Machine-learning estimates, not calculations

The first-neighbour pair formed by the S_O substitutional defect and Be at a site normally held by Zr in baddeleyite (ZrO2) was studied in surrogate HSE06, where its pair binding energy at total charge 0 equals 2.87 eV. Ta on the Si sublattice immediately neighbouring an extra Cr atom between lattice sites in β-Si3N4 (P63/m) was studied in ML-estimated HSE06, where its binding energy for all-neutral constituents equals 1.52 eV. Within estimated HSE06, platinum in place of one carbon atom paired with an extra, interstitial carbon atom in diamond is found to have a binding energy associated with Pt_C(+1) + C_i(+1) → Pt_C–C_i(+2) of 3.35 eV. Within ML-predicted HSE06, one Si atom in place of a host Zn atom paired with an extra Cr atom between lattice sites at nearest-neighbour distance in zinc-blende ZnTe is found to have a binding energy of the complex formed via Si_Zn(+2) + Cr_i(0) → Si_Zn–Cr_i(+2) of 0.39 eV.